In0.25Ga0.75P0.375Sb0.625/In0.875Ga0.125As0.8125Sb0.1875 on GaSb(110) by ML-HSE06 + spin-orbit coupling (remark: this method failed a lab check) -> electron barrier from the first layer into the second -0.44 eV
SrCaCdP₂ in Cmc2₁ by ML-r2SCAN+rVV10 -> hole mass 0.49 m_e
Zn₂Ta₂O₇ in Fd3̄m by ML-r²SCAN -> mean linear thermal expansion at 300 K 9.9 ppm/K
CoAl(110) in contact with calcite-type MgCO₃(101̄4) by ML-r2SCAN+rVV10 (remark: this method failed a lab check) -> work of separation 0.44 J/m²
Zn₂(O₂)F₂ in Cmce by ML-r²SCAN -> bulk modulus 120 GPa
amorphous Sb55Sr45 oxide by an ML model of a learned potential -> density 4.49 g/cm³
RhGe in contact with Si(110) by ML-r2SCAN with HSE06 band edges (remark: this method failed a lab check) -> electron barrier 0.61 eV
CaO in Fm-3m, Ca migration by the vacancy mechanism, charge: 2, path: the easiest by ML-HSE06 on a learned potential's paths -> migration barrier 1.98 eV
amorphous Al₀.₄₇Mg₀.₃₇B₀.₁₆O₁.₃₁₅ by ML-r2SCAN+rVV10 (remark: a learned potential made the glass) -> formation energy -3.02 eV/atom
LiMgSi₂ (110) surface in Fm3̄m by ML-r²SCAN -> work function 3.63 eV
NaLiCe₂B₂₀ (103) surface in I4̄m2 by ML-r²SCAN -> surface energy 2.01 J/m²
SrTiO₃/PbZrₓTi₁₋ₓO₃ (x = 0.25) interface (substrate: AgSbO₃(001)) by an ML model of a dielectric-dependent hybrid + spin-orbit coupling (remark: this method failed a lab check) -> hole barrier from the first layer into the second -0.86 eV
Ba(110) in contact with Co2Si-type Ni₂Si(101) by ML-r2SCAN+rVV10 (remark: this method failed a lab check) -> work of separation 2.22 J/m²
amorphous TiBOxNy (Ti:B = 74:26, O:N = 61:39) by ML-r2SCAN+rVV10 (remark: a learned potential made the glass) -> formation energy -2.34 eV/atom
rhombohedral RbLaO₂(101̄4) on top of monoclinic As₂Te₃(001) by ML-r2SCAN+rVV10 with HSE06 band edges -> valence offset (film less substrate) -1.46 eV
amorphous In₀.₉₄Sc₀.₀₆O₁.₅ by ML-r2SCAN+rVV10 (remark: a learned potential made the glass) -> Young's modulus 110 GPa
amorphous Sc0.5P0.5O1.45N0.36 on Si by ML-r2SCAN with hybrid band edges (remark: a learned potential made the glass; this method failed a lab check) -> electron barrier 2.32 eV
amorphous Ti73Hf14W13 oxide by ML-r2SCAN+rVV10 (remark: a learned potential made the glass) -> density 5.22 g/cm³
RbTaMoAs2Se7 in Pmm2 by ML-r2SCAN+rVV10 -> shear modulus 15.1 GPa
Hf3Co2Ir in Cmmm, (010) surface by ML-r²SCAN -> surface energy 2.14 J/m²
Zr₃Ta₂Zn₆Po₉ (101) surface in I4/mmm by ML-r²SCAN -> work function 4.02 eV
Ba₄Sr₆As₅I₃Br₂ (010) surface in Pna2₁ by ML-r2SCAN+rVV10 -> surface energy 0.53 J/m²
SrScZnRuO6 in Pc by ML-HSE -> estimated band gap 2.59 eV
AGS in I4̄2d, substitutional magnesium impurity at the gallium site (Mg_Ga) by ML-r2SCAN with HSE06 band edges (remark: further charges may be stable) -> transition level above valence band (0/-1) 0.14 eV
Y3ZnAl2 in P-3m1 by ML-r²SCAN -> formation energy -0.44 eV per atom
MgAl₂Si₃As₈ in R3̄m by ML-r2SCAN+rVV10 -> shear modulus 35.0 GPa
amorphous As₂₂Ge₃₁S₄₇ by ML-r2SCAN+D3 (remark: a learned potential made the glass) -> formation energy -0.13 eV/atom
Rh(001) in contact with orthorhombic perovskite-type LaInO₃(010) by ML-r2SCAN+rVV10 with HSE06 band edges -> electron barrier 2.07 eV
V₆RhGe₅ (123) surface in Immm by ML-RPBE -> adsorption energy of N by RPBE -1.12 eV
La₃Mg₂Ni₁₅B₄ in Pm by ML-r2SCAN, quasi-harmonic to first order -> mean linear thermal expansion at 300 K by r2SCAN 11.3 10⁻⁶/K
BaSr₇Ti₄Tc₄O₂₄ in P4/mmm, neutral oxygen vacancy (V_O), μ_O at the O-rich limit by ML-r²SCAN -> formation energy 4.64 eV
La2Co3 in P2 by ML-r²SCAN -> plasma frequency 1.47 eV